Estimates for ideal, clean interfaces

| Crystal | Theory | Remark | Ideal work of separation [J/m²] |
|---|---|---|---|
| hexagonal LaGa2(10-12)/cubic SnF3(100) interface | ML-predicted r2SCAN+rVV10 | this method failed a lab check: work of separation | 3.05 |